Estimated by a model fitted to DFT

According to ML-estimated r2SCAN+rVV10, Pm-3m SrHg(110) on Fm-3m Rh(110) has an interface separation energy of 3.15 J/m².
At the ML-estimated r2SCAN+rVV10 level, YCu₅ (112̄1) (P6/mmm) on a cobalt (0001) (P6₃/mmc) substrate shows an interface separation energy of 3.31 J/m².